Formula  Space group  Functional  Onset of direct absorption at 1 per μm [eV]
Ga$_{2}$CuScS$_{4}$  I-4  ML-r2SCAN shifted to the HSE06 gap  2.82
GdTeCl  P4/nmm  ML-r2SCAN+rVV10 shifted to the HSE06 gap  1.46